Predictions of a model fitted to DFT for possibly hypothetical materials.

When Co(0001) bonded to Ga-terminated 211 MAX-type Ti₂GaC(0001) is calculated with ML-r2SCAN+rVV10 (remark: this method failed a lab check), the work of separation is 3.7 J/m².
When Sn(100) bonded to rutile-type MgF₂(110) is calculated with ML-r2SCAN+rVV10 (remark: this method failed a lab check), the work of separation is 0.4 J/m².
When Mg(0001) on LiTaO3(10−10) (lithium niobate structure) is calculated with ML-r2SCAN+rVV10 (remark: this method failed a lab check), the work of separation is 0.9 J/m².
We ran ML-r2SCAN+rVV10 on Tl(0001) bonded to WC-terminated ζ-Fe2N-type W₂C(110) (remark: this method failed a lab check) and found that its work of separation is 1.8 J/m².
When Pt(111) on PbO(001) (litharge structure) is calculated with ML-r2SCAN+rVV10 (remark: this method failed a lab check), the work of separation is 1.3 J/m².
When Pt₃Sn(111) bonded to scheelite-type LiYF₄(112) is calculated with ML-r2SCAN+rVV10 (remark: this method failed a lab check), the work of separation is 0.5 J/m².
When Au(001) bonded to Ga-terminated 211 MAX-type Ti₂GaC(0001) is calculated with ML-r2SCAN+rVV10 (remark: this method failed a lab check), the work of separation is 2.8 J/m².
We ran ML-r2SCAN+rVV10 on Pt₃Sn(111) bonded to baryte-type BaSO₄(001) (remark: this method failed a lab check) and found that its work of separation is 0.5 J/m².
When Rh(001) bonded to TaN-terminated ε-Fe2N-type Ta₂N(10−11) is calculated with ML-r2SCAN+rVV10 (remark: this method failed a lab check), the work of separation is 4.2 J/m².
When Zr(0001) bonded to ζ-Fe2N-type V₂C(110) is calculated with ML-r2SCAN+rVV10 (remark: this method failed a lab check), the work of separation is 4.2 J/m².
We ran ML-r2SCAN+rVV10 on Ta(110) bonded to CrB-type NbB(111) (remark: this method failed a lab check) and found that its work of separation is 5.0 J/m².
We ran ML-r2SCAN+rVV10 on CuZn(110) on IrO2(110) (rutile structure) (remark: this method failed a lab check) and found that its work of separation is 2.4 J/m².
We ran ML-r2SCAN+rVV10 on Pt(001) bonded to Si-terminated FeSi-type CoSi(111) (remark: this method failed a lab check) and found that its work of separation is 4.3 J/m².
When RuAl(110) bonded to V-terminated A15-type V₃Si(111) is calculated with ML-r2SCAN+rVV10 (remark: this method failed a lab check), the work of separation is 4.3 J/m².
We ran ML-r2SCAN+rVV10 on Pd(111) on AlN(10−10) (wurtzite structure) (remark: this method failed a lab check) and found that its work of separation is 2.6 J/m².
We ran ML-r2SCAN+rVV10 on Ti(0001) bonded to TiO₂(001) (brookite type) (remark: this method failed a lab check) and found that its work of separation is 3.4 J/m².
When NiAl(110) bonded to ζ-Fe2N-type W₂C(111) is calculated with ML-r2SCAN+rVV10 (remark: this method failed a lab check), the work of separation is 3.1 J/m².
When Pd(111) on ZnF2(100) (rutile structure) is calculated with ML-r2SCAN+rVV10 (remark: this method failed a lab check), the work of separation is 0.6 J/m².
We ran ML-r2SCAN+rVV10 on Mg(0001) bonded to orthorhombic perovskite-type CaSnO₃(001) (remark: this method failed a lab check) and found that its work of separation is 2.6 J/m².
We ran ML-r2SCAN+rVV10 on Ag(111) bonded to Sr-terminated orthorhombic perovskite-type SrSnO₃(010) (remark: this method failed a lab check) and found that its work of separation is 0.7 J/m².
We ran ML-r2SCAN+rVV10 on Ru(0001) bonded to Sc-terminated aluminium diboride-type ScB₂(0001) (remark: this method failed a lab check) and found that its work of separation is 4.6 J/m².
When CuPd(110) bonded to Co2Si-type Ni₂Si(100) is calculated with ML-r2SCAN+rVV10 (remark: this method failed a lab check), the work of separation is 3.5 J/m².
When CuPd(110) bonded to MnP-type PtSi(210) is calculated with ML-r2SCAN+rVV10 (remark: this method failed a lab check), the work of separation is 3.1 J/m².
We ran ML-r2SCAN+rVV10 on Na(110) bonded to B-terminated aluminium diboride-type TaB₂(0001) (remark: this method failed a lab check) and found that its work of separation is 1.9 J/m².